Estimates, from a fitted model

ML-estimated elastic stiffness c_44 [GPa]
Tb4Zr3Cr4C9 = 81
KGaS2 = 14.9
PrCoAs0.95P0.05O = 54
TlOs3ICl12 = 7.6
ErSi3 = 64
Si0.3Mo0.7In2 = 53
MoCd2 = 50.0
Ni0.33Pd0.67 = 93
CrCoGa = 82
Y3Co5O12 = 95
CdGe14P8 = 36.9
RbMn0.95Ti0.05F3 = 29.5
Mo0.9Fe0.1 = 98
K3LiCr2O8 = 13.3
Fe0.282Si0.658O = 57
YAs2B = 37.1
P42/nmc Zr0.91Ce0.09O2 = 50
Er2Sn2Se7 = 19.5
Li9Mg3P5 = 36.1
P6/mmm TbMn6Al6 = 80
Cu2SiO4 = 49.3
ScCl2 (scandium(II) chloride) = 8.5
AlFeNi2 = 120
AlVO4 (aluminum orthovanadate) = 62